Estimated by a model fitted to DFT

compound  symmetry  system  functional  remark  result
alpha-quartz SiO2  P3221  interstitial C next to interstitial F  ML-HSE06  shallow levels aren't counted  trap depth Ec − Et (0/-1) 2.89 eV
zinc-blende SiGe  F-43m  C on Si's site next to Pt on Ge's site, an ordered alloy  surrogate HSE06  shallow levels aren't counted  trap depth Ec − Et (+1/0) 1.08 eV